Surrogate-model predictions

formula; theory; work of separation [J/m2]
Mg3Sb2 (10-11) [P-3m1] with a PbBr2 (001) [Pnma] overlayer; surrogate r2SCAN+rVV10; 0.55
SrTe (100) [Fm-3m] with a MnF2 (110) [P4_2/mnm] overlayer; surrogate r2SCAN+rVV10; 0.64
Be (10-11) [P6_3/mmc] with a WTe2 (001) [Pmn2_1] overlayer; surrogate r2SCAN+rVV10; 0.3
NiAl (110) [Pm-3m] with a PdAs2 (100) [Pa-3] overlayer; surrogate r2SCAN+rVV10; 1.87